Estimated by a model fitted to DFT

| compound | space group | case | method | remark | ε(-2/-3) − Ev [eV] |
|---|---|---|---|---|---|
| HfO2 | Pca21 | Sc on Hf's site next to Si on Hf's site | surrogate HSE06 | shallow levels aren't counted | 5.23 |